Estimates, from a fitted model

For each compound: ML-estimated lattice parameter a [Å]; ML-estimated melting temperature [kelvins]; ML-estimated Debye temperature [K]; ML-estimated volume per atom [Å³/atom]
Nb4.67Ta0.1Te4 (space group No. 87) 10.4, 1768, 252, 21.8
NaHI2F12 (space group No. 140) 9.0, 387, 203, 14.69
AgScSe2 (space group No. 166) 4.02, 1455, 214, 21.9
Nb6PbBr14 (space group No. 201) 10.9, 1012, 164, 26.5
SrSn2.87Sb0.13 (space group No. 194) 7.3, 945, 192, 28.7
Bi2Te3Tm (space group No. 164) 4.51, 1145, 160, 32.5
Mn3BiN (space group No. 221) 4.12, 1287, 281, 14.51
NbZnGe (space group P63/mmc) 4.25, 1637, 408, 15.73
DyEr (space group No. 225) 3.78, 1612, 178, 30.9
KSr2LaTi4O12 (space group No. 140) 4.95, 1929, 532, 12.24
Ti2SiC MAX phase 3.05, 2340, 716, 12.77
Ti4N3 (space group No. 220) 5.42, 2608, 722, 10.75
Fe0.23Zn0.77Sb2O4 (space group No. 135) 9.1, 1082, 257, 15.39
Ca2As2O6F (space group No. 227) 10.6, 1449, 442, 13.04
CeYRhGe3 (space group No. 194) 6.9, 1631, 290, 20.7
NiSb0.77As0.23S (space group No. 198) 6.25, 1130, 319, 16.84
Au2Pb0.2853Sn0.6657 (space group No. 227) 8.3, 863, 141, 19.70
W5PB2 (space group I4/mcm) 6.04, 2605, 407, 12.27
Ti4Sb3 (space group No. 220) 8.7, 1800, 308, 19.43
Co3S1.15Se0.85Si2 (space group No. 166) 5.70, 1306, 449, 13.56
ZnSc2S0.92Se3.08 (space group Fd-3m) 10.9, 1635, 282, 22.8
YNi8CuGa4 (space group No. 140) 8.3, 1346, 369, 13.03
Bi0.49Sb1.51Te2S (space group No. 166) 4.18, 898, 183, 29.9
Ni7Sb0.03Zn0.97 (space group No. 225) 5.98, 1511, 426, 11.22
MgGaCu2 (space group No. 194) 5.86, 989, 334, 14.31
Ce2B6Pt21 (space group Fm-3m) 8.2, 1677, 241, 14.61
Hf5CuGe3 (space group No. 193) 8.0, 2153, 320, 18.03
Na6PO5Br (space group No. 216) 9.4, 1258, 392, 15.02
K5LiN4Cl2O12 (space group P4/mnc) 6.8, 625, 252, 16.87
CsLaF4 (space group No. 144) 7.6, 1193, 239, 19.41
K2CuGe3O8 (space group No. 212) 8.9, 1278, 358, 14.70
Sn2P2Se (space group No. 164) 5.07, 913, 237, 23.4